{"formula": "Ca2ZnMoO6", "sg": "Fm-3m", "case": "(211) surface, from the bulk band edges", "xc": "ML-r2SCAN meta-GGA", "ionization energy [eV]": 6.6}
{"formula": "amorphous Mg38Ti23Zr21Sc18 oxide", "xc": "ML-r2SCAN meta-GGA", "remark": "a learned potential made the glass", "εs": 19}
{"formula": "CrB-type ThPt", "xc": "ML-PBEsol+SOC", "electron-phonon resistivity at 300 K [uOhm cm]": 16}
{"formula": "C2H9AsN4O4S", "sg": "P4/n", "case": "arsenic vacancy migration, ion charge: 2, path: the easiest", "xc": "ML-HSE06 on a learned potential's paths", "migration energy barrier [eV]": 1.7}
{"formula": "PbZr0.25Hf0.75O3/La0.5Y0.5ScO3 heterojunction, strained to YScO3 (001)", "xc": "an ML model of a dielectric-dependent hybrid+SOC", "remark": "this method failed a lab check", "valence band step from La0.5Y0.5ScO3 to PbZr0.25Hf0.75O3 [eV]": 0.8}
{"formula": "ZrCuGa5", "sg": "P4/mmm", "case": "(211) surface", "xc": "ML-BEEF-vdW, on RPBE's structures", "CO adsorption energy (BEEF-vdW) [eV]": -0.9}
{"formula": "KClO3", "sg": "P21/m", "xc": "ML-r2SCAN meta-GGA", "remark": "without LO-TO splitting", "highest phonon wavenumber at q = 0 (without LO–TO splitting) [cm-1]": 1012}
{"formula": "Bi2SeS3Cl7", "sg": "P-1", "xc": "ML-r²SCAN+rVV10", "heat of formation [eV/atom]": -0.8}
{"formula": "V2C on InAlP2(110)", "xc": "ML-r2SCAN meta-GGA", "γ_int [J/m^2]": 1.3}
{"formula": "amorphous SiO2/HfO2 with an oxide layer of 75% Eu and 25% Ce", "xc": "ML-r2SCAN meta-GGA", "remark": "a learned potential made the glass; this method failed a lab check; the HfO2 is largely crystalline", "ΔVth [V]": -0.43}
{"formula": "Ca2CuSi", "sg": "R3m", "xc": "ML-r2SCAN meta-GGA", "heat of formation [eV/atom]": -0.3}
{"formula": "Zn2HfGeO6", "sg": "P4bm", "xc": "ML-r2SCAN meta-GGA", "electronic dielectric constant": 4.2}
{"formula": "Li2Si2O5", "sg": "P21/c", "xc": "ML-r2SCAN meta-GGA", "electronic dielectric constant": 2.4}
{"formula": "W2C (101) on a PrScO3 (100) substrate", "xc": "ML-r²SCAN+rVV10 with HSE06 band edges", "remark": "this method failed a lab check; 4f levels left out", "n-type barrier height [eV]": 2.1}
{"formula": "BaSr3Zn4Si19", "sg": "I41/a", "xc": "ML-r²SCAN+rVV10", "heat of formation [eV/atom]": -0.2}
{"formula": "Ca(BH4)2", "sg": "Pbcn", "xc": "ML-r2SCAN meta-GGA", "remark": "without LO-TO splitting", "highest phonon wavenumber at q = 0 (without LO–TO splitting) [cm-1]": 2592}
{"formula": "amorphous Hf66Mg23Ni11 oxide", "xc": "ML-r²SCAN+rVV10", "remark": "a learned potential made the glass", "Young's modulus of elasticity [GPa]": 143}
{"formula": "Mn-doped Cu at 750 K", "xc": "ML-r2SCAN meta-GGA", "free energy change per solute atom on segregation from the bulk to grain boundaries [eV]": -0.2}
{"formula": "BaIrGa3", "sg": "Cmcm", "case": "(001) surface", "xc": "ML-r2SCAN meta-GGA", "surface formation energy [J/m^2]": 0.9}
{"formula": "BaO (100) grown on tetragonal GeO2 (110)", "xc": "ML-r²SCAN+rVV10 with HSE06 band edges", "valence band step from GeO2 to BaO [eV]": 3.3}
{"formula": "a-Te-Ge-Sb-S (24 at.% Ge, 16 at.% Sb and 5 at.% S, balance Te)", "xc": "ML-r²SCAN+D3", "remark": "a learned potential made the glass", "formation energy [eV/atom]": 0.0}
{"formula": "Ba2Zn(NbO4)2", "sg": "P21/c", "xc": "ML-r2SCAN meta-GGA", "shear modulus μ [GPa]": 21}
{"formula": "amorphous scandium silicon aluminum titanium oxide (Sc0.46Si0.26Al0.17Ti0.11O1.685)", "xc": "ML-r2SCAN meta-GGA", "remark": "a learned potential made the glass", "formation energy [eV/atom]": -3.3}
{"formula": "Ta5As4 contact on GaN (0001)", "xc": "ML-r²SCAN with HSE06 band edges", "remark": "this method failed a lab check", "n-type barrier height [eV]": 0.6}